formula  functional  energy per unit area to separate the interface into unrelaxed slabs [J/m^2]
1L-phosphorene/VSe2  ML-r2SCAN+rVV10  0.32
1L-GaS/Pb(110)  ML-r2SCAN+rVV10  0.28
1L-MoTe2/TaC(100)  ML-r2SCAN+rVV10  0.81
1L-ZrS3/Fe(110)  ML-r2SCAN+rVV10  3.64
1L-SnS2/VTe2  ML-r2SCAN+rVV10  0.26
1L-arsenene/Zn(10-10)  ML-r2SCAN+rVV10  0.41
1L-Bi2Se3/Pd(100)  ML-r2SCAN+rVV10  2.35
1L-WSe2/Sc(0001)  ML-r2SCAN+rVV10  1.82
1L-BiOCl/Nb(110)  ML-r2SCAN+rVV10  1.04
monolayer Sb2Te3 on Ag(100)  ML-r2SCAN+rVV10  0.85
1L-HfSe2/Pt(111)  ML-r2SCAN+rVV10  1.07
1L-α-In2Se3 (octahedral In down)/NiSi2(110)  ML-r2SCAN+rVV10  0.71
1L-InSe/TaN(100)  ML-r2SCAN+rVV10  2.59
1L-GaS/Ag(110)  ML-r2SCAN+rVV10  0.50
1L-ZrNCl/Ir(111)  ML-r2SCAN+rVV10  0.38
1L-PtTe2/NiSi2(111)  ML-r2SCAN+rVV10  0.76
1L-WS2/TiS2  ML-r2SCAN+rVV10  0.28
monolayer α-In2Se3 (tetrahedral In down) on RuO2(110)  ML-r2SCAN+rVV10  0.40
1L-PdS2/Ti3C2Cl2  ML-r2SCAN+rVV10  0.25
1L-BiOCl/graphite  ML-r2SCAN+rVV10  0.25
1L-BiOI/AuAl2(111)  ML-r2SCAN+rVV10  0.34
1L-SnS2/Ti3C2Cl2  ML-r2SCAN+rVV10  0.23
1L-ZrSe3/Td-MoTe2  ML-r2SCAN+rVV10  0.31
monolayer MoS2 on Ti3C2Cl2  ML-r2SCAN+rVV10  0.29